CuPd(110)/SiC(110) (zinc blende type) stack | ML-r2SCAN+rVV10 (remark: this method failed a lab check) | W_sep 3.2 J/m²
(102)-oriented Fe₃(SeO₄)₄·14H₂O surface in #2 | an ML model of the study of adsorption in HSE06+D4 (starting from r2SCAN's structures) | ΔE_S* (HSE06+D4) 0.6 eV
(311)-oriented Co₂Y surface in #227 | ML-r²SCAN | E_surf 1.5 J/m²
(011̄8)-oriented C₄Nb₂Sc₃ surface in #166 | ML-r²SCAN | E_surf 1.5 J/m²
Cr₂S₄Se₂W in #156, S vacancy | ML-HSE06 (remark: further charges may be stable) | acceptor ionization energy (0/-) 0.8 eV
Bi₃CaLi₂Zr in #160 | ML-r²SCAN | heat of formation -0.6 eV/atom
Br₃₄K₇Na₁₄PtRb₉ in #10 | ML-HSE06 | estimated Eg 2.8 eV
non-crystalline Ga₈₄Ge₅S₁₁ | ML-r2SCAN+rVV10 (remark: a learned potential made the glass) | mass density 5.3 g/cc
(100)-oriented Li₂Ag₄P₆O₁₈·2H₂O surface in #2, from the bulk band edges | ML-HSE06 | ionisation energy 7.1 eV
Li3Mn2TaO6 in Fddd | ML-r2SCAN+U | average electron effective mass 1.5 m_e
Si(100) with a Pt₇Cu overlayer | ML-r2SCAN with HSE06 band edges (remark: this method failed a lab check) | n-type SBH 0.6 eV
BaLuIO6 in Fmmm | ML-HSE06 | static dielectric constant ε0 11